Calculated results with some random noise added

| crystal | system | method | binding energy (positive = bound) for (Sc$_{\mathrm{Si}}$-O$_{\mathrm{i}}$)$^{-1}$ from Sc$_{\mathrm{Si}}^{-1}$ + O$_{\mathrm{i}}^{0}$ [eV] |
|---|---|---|---|
| 4H-carborundum | defect pair of scandium substituting for silicon and interstitial oxygen (Sc$_{\mathrm{Si}}$–O$_{\mathrm{i}}$) | approximate HSE | 0.84 |